ScSiBO5 (P21/c); ML-DFT-HSE06; predicted Eg 6.38 eV
CsCaLiSn (P21/m); ML-DFT-HSE06; predicted Eg 0.65 eV
Hf4CoNi3Rh8 (Imm2); ML-DFT-HSE06; predicted Eg 0.00 eV
cesium sodium lanthanum bromide (Fm-3m); ML-DFT-HSE06; predicted Eg 5.55 eV
Ni3CoO7 (P-1); ML-DFT-HSE06; predicted Eg 1.43 eV
MoP2O7 (P21); ML-DFT-HSE06; predicted Eg 1.94 eV
ZnN2 (Pa-3); ML-DFT-HSE06; predicted Eg 2.81 eV
Rb5Nb2S4Br9 (Immm); ML-DFT-HSE06; predicted Eg 2.50 eV
GeSnC2 (Pmc21); ML-DD-r²SCANH with spin-orbit coupling; predicted Eg 1.88 eV
Na2TiSi3O9 (P63/m); ML-GW (G₀W₀@r²SCAN); predicted Eg 6.50 eV
Gd2Mo2O7 (C2/m); ML-DFT-HSE06; predicted Eg 1.45 eV
Sr3HgPoPt3Se3 (Cmmm); ML-DFT-HSE06; predicted Eg 0.00 eV
Na3NiTaO5 (P-1); ML-DFT-HSE06; predicted Eg 5.03 eV
Ca4ThSi3O12 (P321); ML-GW (G₀W₀@HSE06); predicted Eg 7.94 eV
C15H8Br2O3 (P-1); ML-DFT-HSE06; predicted Eg 3.16 eV
V4ZnCoSiPdO13 (Pmm2); ML-DFT-HSE06; predicted Eg 2.02 eV
La2Bi12MnRuO24 (R-3); ML-DFT-HSE06; predicted Eg 1.89 eV
Tl2In2TeS6 (P42/m); ML-DFT-HSE06; predicted Eg 1.80 eV
TlGdBeF6 (P21/m); ML-DFT-HSE06; predicted Eg 6.84 eV
SrScCu10 (Pmmm); ML-DFT-HSE06; predicted Eg 0.00 eV
Zr3(As2S6)2S2 (C2/m); ML-DFT-HSE06; predicted Eg 2.00 eV
Sr3Sc2Ti3NO10 (P1); ML-DFT-HSE06; predicted Eg 0.96 eV
GaVCl4 (Pnna); ML-DFT-HSE06; predicted Eg 1.66 eV
BeAlTiO4 (C2); ML-DFT-HSE06; predicted Eg 2.36 eV
Ba6Te2H12Pt3W (P-1); ML-DFT-HSE06; predicted Eg 1.42 eV
Ca4La4Ni21O36 (P-3c1); ML-DFT-HSE06; predicted Eg 0.00 eV
LuSc3O6 (Cm); ML-DFT-HSE06; predicted Eg 5.26 eV
TlScSe2 (P63/mmc); ML-HSE06+D3; predicted Eg 1.00 eV
Cs2CrAgF6 (Fm-3m); ML-DFT-HSE06; predicted Eg 5.07 eV
SnO(SeO4) (C2/c); ML-DFT-HSE06; predicted Eg 3.84 eV
Al2VO5 (P-1); ML-DFT-HSE06; predicted Eg 2.66 eV
Ge5Pt2Cu3In3Sn2 (P63mc); ML-DFT-HSE06; predicted Eg 0.00 eV